{"compound": "Co2MnAl(110) on top of TiC(100), lattice match 2", "method": "ML-r²SCAN+rVV10", "remark": "this method failed a lab check", "work of separation per unit area [J m-2]": 3.29}
{"compound": "Nb2Se(001) on top of Cu3TaSe4(100)", "method": "ML-r²SCAN+rVV10", "remark": "this method failed a lab check", "work of separation per unit area [J m-2]": 0.90}
{"compound": "WSi2(001) on top of body-centered cubic W(111)", "method": "ML-r²SCAN+rVV10", "remark": "this method failed a lab check", "work of separation per unit area [J m-2]": 5.11}
{"compound": "Fm-3m Pd(100) on P63/mmc Pt2B(0001)", "method": "ML-r²SCAN+rVV10", "remark": "this method failed a lab check", "work of separation per unit area [J m-2]": 3.98}
{"compound": "TaB2(0001) on top of CuInSe2(101)", "method": "ML-r²SCAN+rVV10", "remark": "this method failed a lab check", "work of separation per unit area [J m-2]": 2.73}
{"compound": "ErAs(100) on top of BaMg2Sb2(10-11)", "method": "ML-r²SCAN+rVV10", "remark": "this method failed a lab check", "work of separation per unit area [J m-2]": 0.78}
{"compound": "CdZnTe2(112) [zincblende (110)] on top of AuSn4(010)", "method": "ML-r²SCAN+rVV10", "remark": "this method failed a lab check", "work of separation per unit area [J m-2]": 0.52}
{"compound": "Sn(100) on top of tetragonal GeO2(100)", "method": "ML-r²SCAN+rVV10", "remark": "this method failed a lab check", "work of separation per unit area [J m-2]": 0.50}
{"compound": "Pd2B(010) on top of TiCoSb(110)", "method": "ML-r²SCAN+rVV10", "remark": "this method failed a lab check", "work of separation per unit area [J m-2]": 2.61}
{"compound": "Ni(111) on top of WS2(0001)", "method": "ML-r²SCAN+rVV10", "remark": "this method failed a lab check", "work of separation per unit area [J m-2]": 1.17}
{"compound": "trigonal SiO2(01-11) on top of NaBr(100)", "method": "ML-r²SCAN+rVV10", "remark": "this method failed a lab check", "work of separation per unit area [J m-2]": 0.75}
{"compound": "P63/mmc Ti2InN(0001) on Fm-3m NaCl(100)", "method": "ML-r²SCAN+rVV10", "remark": "this method failed a lab check", "work of separation per unit area [J m-2]": 0.50}